Machine-learning estimates, not calculations

wurtzite AlN, nearest-neighbor pair of a Nb_Al substitution and Li at an Al site by ML-HSE06 -> binding energy at E_F = mid-gap 2.39 eV
bixbyite In2O3 in Ia-3, one Mn atom in an interstitial position directly beside a single Mo atom replacing In by estimated HSE06 -> binding energy (positive if they attract) (Mo_In(+1) + Mn_i(+1) → Mo_In–Mn_i(+2)) 0.29 eV
monoclinic HfO2 in P21/c, complex of Be at a site normally held by Hf and Ta occupying one Hf site at nearest-neighbour separation by ML-estimated HSE06 -> neutral complex dissociation energy 3.62 eV
zinc-blende CdTe, Al_Cd-Be_i pair by surrogate HSE06 -> binding energy (attraction positive) for Al_Cd(+1) + Be_i(0) → Al_Cd–Be_i(+1) 0.24 eV
α-quartz GeO2, complex of Cu at an interstitial site and one P atom in place of a host O atom at nearest-neighbour separation by surrogate HSE06 -> binding energy with the Fermi level at the conduction band's bottom 0.5 eV
h-BN, nearest-neighbor pair of a Cr atom at an interstitial site and a Be_B substitution by surrogate HSE06 -> binding energy, neutral complex from neutral partners 5.21 eV
wurtzite ZnO in P63mc, complex of sodium at a zinc site and an extra, interstitial iron atom by estimated HSE06 -> neutral complex dissociation energy 3.32 eV
cubic Sc2O3 in Ia-3, Mn_Sc-V_Sc complex by ML-predicted HSE06 -> defect-pair binding energy for Mn_Sc(-2) + v_Sc(-3) → Mn_Sc–v_Sc(-5) -1.35 eV
alpha-CaF2, Y_Ca-Zr_Ca pair by ML-predicted HSE06 -> binding energy (attraction positive) for Y_Ca(-1) + Zr_Ca(-1) → Y_Ca–Zr_Ca(-2) 0.81 eV
zinc-blende ZnSe, In_Zn-Na_i complex by ML-HSE06 -> complex binding energy, In_Zn(+1) + Na_i(+1) → In_Zn–Na_i(+2) -0.36 eV
3C-SiC, Ag replacing a Si atom next to Te at a C site by surrogate HSE06 -> pair binding energy at total charge +2 1.04 eV
bromellite (BeO), Te_O-C_i complex by ML-HSE06 -> binding energy (positive if they attract) (Fermi level at the conduction band's bottom) 0.18 eV
hafnon (HfSiO4), La_Si-Mo_Hf pair by ML-predicted HSE06 -> binding energy (positive if they attract) (La_Si(-1) + Mo_Hf(-1) → La_Si–Mo_Hf(-2)) 0.15 eV
rutile SnO2, single Sc atom replacing Sn with a single Y atom replacing Sn as its nearest neighbour by surrogate HSE06 -> fixed-charge binding energy for Sc_Sn(-1) + Y_Sn(-1) → Sc_Sn–Y_Sn(-2) -0.35 eV
zinc-blende ZnS, Si_S-H_i complex by estimated HSE06 -> pair binding energy (Si_S(-2) + H_i(+1) → Si_S–H_i(-1)) 2.27 eV
bulk 2H-MoS2, Nb_Mo-Ni_i complex by ML-estimated HSE06 -> binding energy in the neutral charge state 1.3 eV
monoclinic ZrO2, Mo_Zr-N_O complex by ML-predicted HSE06 -> energy gain upon Mo_Zr(+2) + N_O(+4) → Mo_Zr–N_O(+6) -1.37 eV
wurtzite GaN, nearest-neighbour pair of the O_N substitutional defect and Cl at a site normally held by N by surrogate HSE06 -> binding energy (positive if they attract) (Cl_N(+2) + O_N(+1) → Cl_N–O_N(+3)) -0.82 eV
diamond cubic Si, substitutional Zn on the Si sublattice beside Sb substituting for Si by estimated HSE06 -> stabilization energy of the pair in Sb_Si(+1) + Zn_Si(-2) → Sb_Si–Zn_Si(-1) 1.2 eV
β-Si3N4, Sr occupying one Si site directly beside the In-on-Si substitution by estimated HSE06 -> association energy for In_Si(0) + Sr_Si(+1) → In_Si–Sr_Si(+1) 0.8 eV
InGaZnO4 in P2/m, nearest-neighbour configuration of P substituting for In and a single Al atom replacing In, an ordered alloy by estimated HSE06 -> binding energy of the complex formed via Al_In(0) + P_In(0) → Al_In–P_In(0) 0.19 eV
tetragonal SrTiO3, one Mo atom in place of a host Sr atom with the Br_O substitutional defect as its nearest neighbour by estimated HSE06 -> pair binding energy at total charge +2 0.26 eV
α-Al2O3, Sn in place of one Al atom next to Sr on the Al site by ML-HSE06 -> binding energy (positive if they attract) (Fermi level at mid-gap) 0.62 eV
cubic BAs, nearest-neighbour pair of a single Zr atom replacing B and the As-on-B substitution by ML-estimated HSE06 -> binding energy (positive if they attract) (As_B(+2) + Zr_B(+1) → As_B–Zr_B(+3)) -0.76 eV
romarchite (SnO), Sn on O's site next to Zr on Sn's site by ML-HSE06 -> binding energy (positive if they attract) (Sn_O(0) + Zr_Sn(0) → Sn_O–Zr_Sn(0)) 0.3 eV
2H-WSe2 in P63/mmc, substitutional As on the Se sublattice next to interstitial Se by ML-estimated HSE06 -> association energy for As_Se(0) + Se_i(0) → As_Se–Se_i(0) 0.26 eV
diamond (C), F_i-Mn_i pair by surrogate HSE06 -> neutral-state association energy 6.02 eV
HfZrO4 in Pc, Zr on O's site next to interstitial K, an ordered alloy by estimated HSE06 -> binding energy (positive if they attract) (Zr_O(-2) + K_i(-1) → Zr_O–K_i(-3)) 0.66 eV
β-Ga2O3 in C2/m, iron in place of one gallium atom next to rhenium at a gallium site by ML-estimated HSE06 -> binding energy, neutral complex from neutral partners 0.37 eV
SiGe, ordered as zinc blende (the real alloy is random), Be on Ge's site next to In on Ge's site by ML-predicted HSE06 -> binding energy (positive if they attract) (Be_Ge(-2) + In_Ge(-1) → Be_Ge–In_Ge(-3)) -0.54 eV
cubic GaP, nearest-neighbor pair of a Fe interstitial and a Ga vacancy by estimated HSE06 -> reaction energy gain for v_Ga(-1) + Fe_i(+1) → v_Ga–Fe_i(0) 1.58 eV
α-quartz SiO2, Be atom occupying a Si site paired with a Re_Si substitution by surrogate HSE06 -> neutral binding energy 5.08 eV